Estimated by a model fitted to DFT

Compound & Space group & System & Theory & Result \\
\hline
4H-SiC & - & O on C's site next to Sc on Si's site & ML-HSE06 & binding energy for O_C(+1) + Sc_Si(-1) → O_C–Sc_Si(0) 2 eV \\
HfO2 & Pca21 & W occupying one Hf site next to one C atom in place of a host Hf atom & ML-estimated HSE06 & complex binding energy, C_Hf(+1) + W_Hf(+2) → C_Hf–W_Hf(+3) 0.66 eV \\
diamond cubic Si & Fd-3m & N substituting for Si paired with a Fe_i interstitial & ML-predicted HSE06 & binding energy for N_Si(0) + Fe_i(0) → N_Si–Fe_i(0) 1.31 eV \\